ZnI2H12O6 is characterized by an ML-estimated refractive index n of 1.64.
The ML-estimated energy gap of Ge0.9Te0.1PbO3 is 3.5 electronvolts at ambient temperature.
Mo0.99Ga0.01Se2 — ML-estimated smallest direct gap: 1.23 electron-volts
The accepted ML-estimated forbidden gap of MgMo0.05W0.95O4 is 4.0 eV.
Table 1. Selected properties of CrH9N3Cl3. ML-estimated band gap energy: 2.97 eV
# room-temperature ML-estimated C12 for SrMg3
value = '19.3 GPa'
It is known that Eu3F13Ge has an ML-estimated static dielectric constant ε(0) of 9.6.
GaAs0.84Bi0.16's room-temperature ML-estimated band gap energy is 0.8 eV.
Reminder to self: ML-estimated shear modulus μ of Sb5ClO7 = 19 GPa.
Furthermore, CaZnCl4 exhibits an ML-estimated band-gap energy of 6.32 electronvolts.
- V6PrS8: ML-estimated band gap ~ 0.13 electron volts
Ba2YCu3O6.65S0.2 / ML-estimated bulk modulus B / 120 gigapascals
Just to confirm, the room-temperature ML-estimated enthalpy of formation from the elements of In8S is -0.18 eV atom⁻¹.
FeAlGaO4 (Pnma) features an ML-estimated bandgap of 2.95 eV.
Here, TlLiS2 (I-4m2) has an ML-estimated enthalpy of formation ΔH_f of -0.69 eV per atom.
Near room temperature, the ML-estimated Poisson's ratio of Ti0.95Ta0.05C0.98 is 0.17.